Surrogate-model predictions

Compound & Symmetry & Case & Theory & Binding energy (positive if they attract) (Fermi level at the conduction band's bottom) [eV] \\
\hline
HfO2 & Pca21 & single C atom replacing Hf paired with one H atom in an interstitial position at nearest-neighbour distance & ML-HSE06 & 1.1 \\